Estimates, from a fitted model

For each compound: ML-estimated band gap [eV]; ML-estimated bulk modulus [GPa]; ML-estimated melting point [K]; ML-estimated thermal conductivity [W/(cm K)]; ML-estimated formation enthalpy [eV atom⁻¹]
Ca3GeO0.94Se0.06 (No. 74), 0.80 66 1800 0.0137 -1.71
KBiS2O6, 3.6 32 900 0.0119 -1.54
Zn0.73Ba0.27Se, 2.7 47 1400 0.0118 -1.24
Ce0.9Sm0.1O1.9, 3.2 190 2700 0.078 -3.81
ZnGa2GeS6, 3.2 45 1200 0.0212 -0.86
Na3ZnB5O9.99N0.01, 3.2 46 1100 0.0259 -2.48
BaScSi2Fe2O2P5, 0.71 80 1600 0.0269 -1.28
BiSe0.94S0.06I (Pnma), 1.3 23 810 0.0061 -0.36
K2Zr2Bi4Te2O17, 3.1 80 1400 0.0125 -1.93
K2Cd3Se4O11.25S0.75, 4.3 37 940 0.0105 -1.33
Li4.74Fe0.26TeO6, 2.8 90 1300 0.0306 -1.98
Au0.65Ga0.62Ge0.1925Si0.1925S2 (I-42d), 2.5 47 1100 0.0080 -0.56
NaLaTe2, 2.3 28 1400 0.0158 -1.57
Sn0.13Ca0.87S, 3.2 62 1900 0.0243 -2.17
Nd3Nb2Cd3Te3O10, 1.6 90 1600 0.0138 -2.44
Tb0.9Ce0.1Mn2O5, 1.5 160 1900 0.0220 -2.66